At the ML-DFT (r2SCAN) level, Mo₃SnNa₂H₁₂N₁₂ (space group I-4) (remark: without LO-TO splitting) shows a highest phonon wavenumber at q = 0 (without LO–TO splitting) of 3627 1/cm.